Surrogate-model predictions

crystal, functional, remark, work of separation [J/m²]
C2/m Ni3Sn4(20-1) on Pm-3m LaZn(100), ML-r2SCAN+rVV10, -, 2.68
Pb(111)/Bi2Ir2O7(111), ML-r2SCAN+rVV10, -, 1.46
Ir(100)/Na2HgO2(001), ML-r2SCAN+rVV10, this method failed a lab check: work of separation, 0.64
YGe(111)/CaF2(110), ML-r2SCAN+rVV10, this method failed a lab check: work of separation, 0.83
AlAs(110)/Th2N2Te(101), ML-r2SCAN+rVV10, -, 0.7
Pd13Te3(100)/TiB(001), ML-r2SCAN+rVV10, -, 4.45
hexagonal CdS(10-10)/SrMg2Sb2(0001), ML-r2SCAN+rVV10, -, 0.79
TbHg(111)/Xe(111), ML-r2SCAN+rVV10, this method failed a lab check: work of separation, 0.45
Ti6O(0001)/ZrTe2(0001), ML-r2SCAN+rVV10, -, 2.02
ScAl3(111)/MoN(11-20), ML-r2SCAN+rVV10, -, 3.56
Pm-3m ZrIr3(111) on I4/mcm CuAl2(211), ML-r2SCAN+rVV10, -, 4.32
P21/m MoTe2(001) on Pmmm KAuO2(001), ML-r2SCAN+rVV10, this method failed a lab check: work of separation, 0.26